Machine-learning estimates, not calculations

According to ML-r2SCAN, the +3 state of substitutional N on the Te sublattice diffusing with a Te vacancy in CdTe (zinc-blende) has an activation energy for migration of 1.22 eV.